Estimates, from a fitted model

Columns: ML-estimated volume per atom [Å^3]; ML-estimated room-temperature thermal conductivity [W/(m K)]; ML-estimated highest Raman-active frequency [cm⁻¹]
W₂GeS₂N₂: 14.6 11.8 766
Na₂PtBr₄O₈: 16.8 1.35 716
RbSr₅BBr: 44 0.72 270
Li₃CaDyH₈: 9.7 2.97 1323
Mn₂ClO₃: 14.0 4.71 732
Na₃Mo₃I₃O₁₇: 14.4 1.32 945
Mg4Ga3: 19.9 29.6 290
Fe8Cu6GeW: 12.2 11.3 316
La₂AlMo₂: 23 3.42 325
Yb₂CuB₄O₁₀: 9.6 5.5 1285
TaSm₃Se₂O₄F₂: 16.4 1.72 675
Ga₂ZrS₅: 22 2.32 424
CuIn₀.₅₇Zn₀.₄₃Se₂: 23 3.74 226
SeTiTa₂O₁₀: 14.1 2.31 1062
Nd₂CCl: 22 12.5 391
NaCrC₂O₆: 10.4 4.31 1540
Sr₃LiIr₂O₉: 12.4 2.02 750
FeSe₀.₇₂S₀.₂₈: 18.4 3.72 343
SrISeO₅F: 15.9 0.93 831
LiH₅C₃SN₂O₄: 10.3 1.68 3154
YbSi₂Pt₂: 16.8 20.6 409
CeMgTe: 30 4.17 224
TiGa2I8: 40 0.76 284
KVPH₆O₆ (space group P2₁, monoclinic): 10.5 1.38 2980
Ca₂MnSO₆ (space group P2₁/c, monoclinic): 12.7 2.05 1114
AgGeC₂N₃: 18.7 1.40 2089
Cs2Zn3P4H4O12: 15.2 1.35 1973
AsH5AuC5ClO: 13.1 1.57 3280
CuRb₄I₂O₈: 19.6 0.96 790
SmB₂N₂: 10.7 27.7 1477
Y5Zn3: 26 7.2 164
NaZr₂Cu₀.₄₁V₀.₅₉F₁₁ (space group C2/m, monoclinic): 14.6 1.51 728